Surrogate-model predictions

crystal  theory  remark  ideal work of separation (W_sep) [J/m2]
AlGaN2(010) (Pmc21) [wurtzite (10-10)] with a RbPrSe2(10-11) (R-3m) overlayer  ML-r2SCAN+rVV10  -  0.68
titanium disilicide (010) (Fddd) with a lanthanum(0001) (P63/mmc) overlayer  ML-r2SCAN+rVV10  -  2.69
Nb21S8(110) (I4/m) with an YCu5(10-10) (P6/mmm) overlayer  ML-r2SCAN+rVV10  -  3.37
ScPd3(111) (Pm-3m) with a ruthenium(10-11) (P63/mmc) overlayer  ML-r2SCAN+rVV10  -  4.33
boron arsenide (110) (F-43m) with a barium titanate (110) (P4mm) overlayer  ML-r2SCAN+rVV10  -  1.52
palladium tetrafluoride (100) (Fdd2) with a magnesium metavanadate (001) (C2/m) overlayer  ML-r2SCAN+rVV10  -  0.74
zirconia(111) (Fm-3m) with a cadmium telluride (111)A (F-43m) overlayer  ML-r2SCAN+rVV10  -  0.39
Na3OCl(100) (Pm-3m) with a zinc orthostannate (001) (Imma) [spinel (100)] overlayer  ML-r2SCAN+rVV10  -  1.77
aluminum tantalate (010) (Pbcn) with a bismuth(01-12) (R-3m) overlayer  ML-r2SCAN+rVV10  this method failed a lab check: work of separation  0.45
barium zirconate (100) (Pm-3m) with a Mo3Ge(100) (Pm-3n) overlayer  ML-r2SCAN+rVV10  this method failed a lab check: work of separation  1.74
NbGa3(001) (I4/mmm) with a lanthanum(0001) (P63/mmc) overlayer  ML-r2SCAN+rVV10  -  2.7
lutetium monosulfide (100) (Fm-3m) with a LiPb(10-11) (R-3m) overlayer  ML-r2SCAN+rVV10  -  1